Machine-learning estimates, not calculations

{"compound": "orthorhombic Rh2S3(100) covered by tetragonal SrS2(001)", "method": "estimated r2SCAN+rVV10", "work of separation [J/m²]": 1.21}
{"compound": "cubic PbTe(100) covered by hexagonal Mg(0001)", "method": "estimated r2SCAN+rVV10", "remark": "this method failed a lab check: work of separation", "work of separation [J/m²]": 0.77}
{"compound": "hexagonal Zr5Si3(0001) covered by tetragonal Ni2B(101)", "method": "estimated r2SCAN+rVV10", "work of separation [J/m²]": 4.07}
{"compound": "SiC(100) [F-43m] covered by hexagonal MoTe2(0001)", "method": "estimated r2SCAN+rVV10", "work of separation [J/m²]": 1.35}
{"compound": "tetragonal BaO2(001) covered by tetragonal Zr3Si(100)", "method": "estimated r2SCAN+rVV10", "remark": "this method failed a lab check: work of separation", "work of separation [J/m²]": 6.79}
{"compound": "CsCl-type HoHg(111) covered by monoclinic Pd5B2(201)", "method": "estimated r2SCAN+rVV10", "work of separation [J/m²]": 3.3}
{"compound": "I4/mcm CoSn2(110) on F-43m InSb(111)A", "method": "estimated r2SCAN+rVV10", "remark": "this method failed a lab check: work of separation", "work of separation [J/m²]": 1.51}
{"compound": "cubic SrF2(110) covered by tetragonal TaAs(001)", "method": "estimated r2SCAN+rVV10", "remark": "this method failed a lab check: work of separation", "work of separation [J/m²]": 0.55}
{"compound": "rhombohedral NaYS2(0001) covered by β-Mn-type Mo3Al2C(110)", "method": "estimated r2SCAN+rVV10", "remark": "this method failed a lab check: work of separation", "work of separation [J/m²]": 0.96}
{"compound": "fcc Pd(100) covered by cubic RhSi(110)", "method": "estimated r2SCAN+rVV10", "work of separation [J/m²]": 3.96}
{"compound": "tetragonal HfO2(001) covered by monoclinic ScNbO4(010)", "method": "estimated r2SCAN+rVV10", "work of separation [J/m²]": 2.75}
{"compound": "layered LiNbO2(0001) covered by rhombohedral ZnTiO3(0001)", "method": "estimated r2SCAN+rVV10", "work of separation [J/m²]": 1.79}
{"compound": "TaN(10-11) [P-6m2] covered by rhombohedral PdCoO2(0001)", "method": "estimated r2SCAN+rVV10", "work of separation [J/m²]": 5.56}
{"compound": "bcc W(110) covered by monoclinic Ni3Sn4(20-1)", "method": "estimated r2SCAN+rVV10", "work of separation [J/m²]": 3.51}
{"compound": "tetragonal HfH2(101) covered by orthorhombic NiGe(011)", "method": "estimated r2SCAN+rVV10", "work of separation [J/m²]": 2.36}
{"compound": "tetragonal Y2Ge2O7(001) covered by tetragonal Sn(100)", "method": "estimated r2SCAN+rVV10", "remark": "this method failed a lab check: work of separation", "work of separation [J/m²]": 0.7}